Properties predicted by machine learning for possibly hypothetical materials (not simulated directly)

Within ML-r²SCAN with HSE06 band edges, Se on S's site in RhGeS [P21/c] (in the growth that favours it most) (remark: further charges may be stable) is found to have a formation energy with Fermi level at valence band top (charge 0) of 0.16 eV.

CsRbNaPO4 [P213] was studied in ML-r²SCAN shifted to the HSE06 gap, where its efficiency of an ideal solar cell 0.5 μm thick by direct absorption equals 0.0 %.